# Machine-learning estimates for real and hypothetical materials (not calculations)

[an ML model of a dielectric-dependent hybrid with spin–orbit coupling] PbHfO₃/LaAlₓGa₁₋ₓO₃ (x = 0.25) heterostructure (substrate: PrScO₃(001)) (remark: this method failed a lab check): conduction band step from PbHfO₃ to LaAl₀.₂₅Ga₀.₇₅O₃ = 1.3 eV
[an ML model of a dielectric-dependent hybrid with spin–orbit coupling] β-AlInₓGa₁₋ₓO₃ (x = 0.25)/β-AlGaO₃ heterostructure (substrate: β-Al₁.₂₅Ga₀.₇₅O₃(010)) (remark: this method failed a lab check): conduction band step from β-AlIn₀.₂₅Ga₀.₇₅O₃ to β-AlGaO₃ = 0.6 eV
[an ML model of a dielectric-dependent hybrid with spin–orbit coupling] β-Al0.25In0.5Ga1.25O3/β-Ga2O3 on β-Al0.25Ga1.75O3(001) (remark: this method failed a lab check): conduction band step from β-Al₀.₂₅In₀.₅Ga₁.₂₅O₃ to β-Ga₂O₃ = 0.2 eV
[an ML model of a dielectric-dependent hybrid with spin–orbit coupling] β-(AlₓGa₁₋ₓ)₂O₃ (x = 0.375)/β-AlInₓGa₁₋ₓO₃ (x = 0.5) heterostructure (substrate: β-In₀.₅Ga₁.₅O₃(010)) (remark: this method failed a lab check): conduction band step from β-Al₀.₇₅Ga₁.₂₅O₃ to β-AlIn₀.₅Ga₀.₅O₃ = -0.5 eV
[an ML model of a dielectric-dependent hybrid with spin–orbit coupling] NaSbO₃/KNbₓSb₁₋ₓO₃ (x = 0.5) heterostructure (substrate: PbSn₀.₅Ti₀.₅O₃(001)) (remark: this method failed a lab check): conduction band step from NaSbO₃ to KNb₀.₅Sb₀.₅O₃ = 1.8 eV
[an ML model of a dielectric-dependent hybrid with spin–orbit coupling] PbTiO₃/NaNbO₃ heterostructure (substrate: KTaO₃(001)) (remark: this method failed a lab check): conduction band step from PbTiO₃ to NaNbO₃ = -0.2 eV
[an ML model of a dielectric-dependent hybrid with spin–orbit coupling] β-In0.5Ga1.5O3/β-Al1.5In0.25Ga0.25O3 on β-Lu1.25Ga0.75O3(−201) (remark: this method failed a lab check): conduction band step from β-In₀.₅Ga₁.₅O₃ to β-Al₁.₅In₀.₂₅Ga₀.₂₅O₃ = 1.2 eV
[an ML model of a dielectric-dependent hybrid with spin–orbit coupling] β-(AlₓGa₁₋ₓ)₂O₃ (x = 0.375)/β-AlInₓGa₁₋ₓO₃ (x = 0.5) heterostructure (substrate: β-Al₁.₅Ga₀.₅O₃(001)) (remark: this method failed a lab check): conduction band step from β-Al₀.₇₅Ga₁.₂₅O₃ to β-AlIn₀.₅Ga₀.₅O₃ = -0.7 eV
[an ML model of a dielectric-dependent hybrid with spin–orbit coupling] KTaO₃/SrSnₓGe₁₋ₓO₃ (x = 0.5) heterostructure (substrate: LaScO₃(001)) (remark: this method failed a lab check): conduction band step from KTaO₃ to SrSn₀.₅Ge₀.₅O₃ = -0.5 eV
[an ML model of a dielectric-dependent hybrid with spin–orbit coupling] BaSnO₃/AgTaₓNb₁₋ₓO₃ (x = 0.5) heterostructure (substrate: NaTa₀.₂₅Nb₀.₇₅O₃(001)) (remark: this method failed a lab check): conduction band step from BaSnO₃ to AgTa₀.₅Nb₀.₅O₃ = 0.1 eV
[an ML model of a dielectric-dependent hybrid with spin–orbit coupling] YScₓIn₁₋ₓO₃ (x = 0.25)/PbTiO₃ heterostructure (substrate: YSc₀.₂₅In₀.₇₅O₃(001)) (remark: this method failed a lab check): conduction band step from YSc₀.₂₅In₀.₇₅O₃ to PbTiO₃ = -1.9 eV
[an ML model of a dielectric-dependent hybrid with spin–orbit coupling] β-Al₀.₇₅In₀.₅Ga₀.₇₅O₃/β-AlInₓGa₁₋ₓO₃ (x = 0.25) heterostructure (substrate: β-Ga₂O₃(010)) (remark: this method failed a lab check): conduction band step from β-Al₀.₇₅In₀.₅Ga₀.₇₅O₃ to β-AlIn₀.₂₅Ga₀.₇₅O₃ = 0.7 eV
[an ML model of a dielectric-dependent hybrid with spin–orbit coupling] Ba₀.₅Sr₀.₅Hf₀.₂₅Sn₀.₇₅O₃/La₀.₅Y₀.₅Al₀.₅Sc₀.₅O₃ heterostructure (substrate: K₀.₅Ag₀.₅NbO₃(001)) (remark: this method failed a lab check): conduction band step from Ba₀.₅Sr₀.₅Hf₀.₂₅Sn₀.₇₅O₃ to La₀.₅Y₀.₅Al₀.₅Sc₀.₅O₃ = 1.9 eV
[an ML model of a dielectric-dependent hybrid with spin–orbit coupling] KTaₓSb₁₋ₓO₃ (x = 0.25)/CaHfO₃ heterostructure (substrate: Ca₀.₅Pb₀.₅TiO₃(001)) (remark: this method failed a lab check): conduction band step from KTa₀.₂₅Sb₀.₇₅O₃ to CaHfO₃ = 3.6 eV
[an ML model of a dielectric-dependent hybrid with spin–orbit coupling] β-(AlₓIn₁₋ₓ)₂O₃ (x = 0.75)/β-AlInₓGa₁₋ₓO₃ (x = 0.5) heterostructure (substrate: β-Al₀.₅Ga₁.₅O₃(010)) (remark: this method failed a lab check): conduction band step from β-Al₁.₅In₀.₅O₃ to β-AlIn₀.₅Ga₀.₅O₃ = -0.8 eV
[an ML model of a dielectric-dependent hybrid with spin–orbit coupling] KTaO₃/SrₓCa₁₋ₓZrO₃ (x = 0.5) heterostructure (substrate: SrTiO₃(001)) (remark: this method failed a lab check): conduction band step from KTaO₃ to Sr₀.₅Ca₀.₅ZrO₃ = 2.1 eV
[an ML model of a dielectric-dependent hybrid with spin–orbit coupling] β-Ga₂O₃/β-Al₁.₂₅In₀.₅Ga₀.₂₅O₃ heterostructure (substrate: β-Al₀.₇₅In₀.₅Ga₀.₇₅O₃(2̄01)) (remark: this method failed a lab check): conduction band step from β-Ga₂O₃ to β-Al₁.₂₅In₀.₅Ga₀.₂₅O₃ = 0.7 eV
[an ML model of a dielectric-dependent hybrid with spin–orbit coupling] β-Al₁.₂₅In₀.₂₅Ga₀.₅O₃/β-(AlₓGa₁₋ₓ)₂O₃ (x = 0.375) heterostructure (substrate: β-Al₀.₅Ga₁.₅O₃(010)) (remark: this method failed a lab check): conduction band step from β-Al₁.₂₅In₀.₂₅Ga₀.₅O₃ to β-Al₀.₇₅Ga₁.₂₅O₃ = 0.1 eV
[an ML model of a dielectric-dependent hybrid with spin–orbit coupling] SrGeO₃/Sr₀.₅Pb₀.₅Hf₀.₅Ti₀.₅O₃ heterostructure (substrate: KTaO₃(001)) (remark: this method failed a lab check): conduction band step from SrGeO₃ to Sr₀.₅Pb₀.₅Hf₀.₅Ti₀.₅O₃ = 2.1 eV
[an ML model of a dielectric-dependent hybrid with spin–orbit coupling] KTaO₃/PbHfₓGe₁₋ₓO₃ (x = 0.25) heterostructure (substrate: KTa₀.₂₅Nb₀.₇₅O₃(001)) (remark: this method failed a lab check): conduction band step from KTaO₃ to PbHf₀.₂₅Ge₀.₇₅O₃ = 0.1 eV
[an ML model of a dielectric-dependent hybrid with spin–orbit coupling] KₓAg₁₋ₓNbO₃ (x = 0.5)/PbSnO₃ heterostructure (substrate: PbSnO₃(001)) (remark: this method failed a lab check): conduction band step from K₀.₅Ag₀.₅NbO₃ to PbSnO₃ = 0.5 eV
[an ML model of a dielectric-dependent hybrid with spin–orbit coupling] AgNbO₃/KTaₓSb₁₋ₓO₃ (x = 0.75) heterostructure (substrate: K₀.₅Na₀.₅TaO₃(001)) (remark: this method failed a lab check): conduction band step from AgNbO₃ to KTa₀.₇₅Sb₀.₂₅O₃ = 0.8 eV
[an ML model of a dielectric-dependent hybrid with spin–orbit coupling] BiAlO3/PbHfO3 on NdGaO3(001) (remark: this method failed a lab check): conduction band step from BiAlO₃ to PbHfO₃ = 0.6 eV
[an ML model of a dielectric-dependent hybrid with spin–orbit coupling] PbTiO₃/AgNbO₃ heterostructure (substrate: KTaO₃(001)) (remark: this method failed a lab check): conduction band step from PbTiO₃ to AgNbO₃ = -0.4 eV
[an ML model of a dielectric-dependent hybrid with spin–orbit coupling] β-Al0.25Ga1.75O3/β-Al1.25In0.25Ga0.5O3 on β-In0.25Ga1.75O3(010) (remark: this method failed a lab check): conduction band step from β-Al₀.₂₅Ga₁.₇₅O₃ to β-Al₁.₂₅In₀.₂₅Ga₀.₅O₃ = 0.5 eV
[an ML model of a dielectric-dependent hybrid with spin–orbit coupling] CaHfO3/PbSnO3 on CaHfO3(001) (remark: this method failed a lab check): conduction band step from CaHfO₃ to PbSnO₃ = -2.7 eV
[an ML model of a dielectric-dependent hybrid with spin–orbit coupling] β-Al0.75In0.5Ga0.75O3/β-Al0.25Ga1.75O3 on β-Ga2O3(−201) (remark: this method failed a lab check): conduction band step from β-Al₀.₇₅In₀.₅Ga₀.₇₅O₃ to β-Al₀.₂₅Ga₁.₇₅O₃ = 0.0 eV
[an ML model of a dielectric-dependent hybrid with spin–orbit coupling] CaₓPb₁₋ₓHfO₃ (x = 0.5)/Y₀.₅Bi₀.₅Sc₀.₇₅Lu₀.₂₅O₃ heterostructure (substrate: Ba₀.₅Sr₀.₅TiO₃(001)) (remark: this method failed a lab check): conduction band step from Ca₀.₅Pb₀.₅HfO₃ to Y₀.₅Bi₀.₅Sc₀.₇₅Lu₀.₂₅O₃ = -0.2 eV
[an ML model of a dielectric-dependent hybrid with spin–orbit coupling] β-Ga₂O₃/β-AlₓIn₁₋ₓGaO₃ (x = 0.5) heterostructure (substrate: β-Al₀.₇₅Ga₁.₂₅O₃(001)) (remark: this method failed a lab check): conduction band step from β-Ga₂O₃ to β-Al₀.₅In₀.₅GaO₃ = -0.1 eV
[an ML model of a dielectric-dependent hybrid with spin–orbit coupling] K0.5Na0.5Ta0.75Nb0.25O3/YScO3 on LSAT(001) (remark: this method failed a lab check): conduction band step from K₀.₅Na₀.₅Ta₀.₇₅Nb₀.₂₅O₃ to YScO₃ = 3.3 eV
[an ML model of a dielectric-dependent hybrid with spin–orbit coupling] KₓNa₁₋ₓTaO₃ (x = 0.5)/KTaₓSb₁₋ₓO₃ (x = 0.5) heterostructure (substrate: SrTiO₃(001)) (remark: this method failed a lab check): conduction band step from K₀.₅Na₀.₅TaO₃ to KTa₀.₅Sb₀.₅O₃ = 1.1 eV
[an ML model of a dielectric-dependent hybrid with spin–orbit coupling] NaTa0.25Sb0.75O3/SrHf0.25Sn0.75O3 on BaHf0.25Sn0.75O3(001) (remark: this method failed a lab check): conduction band step from NaTa₀.₂₅Sb₀.₇₅O₃ to SrHf₀.₂₅Sn₀.₇₅O₃ = 1.7 eV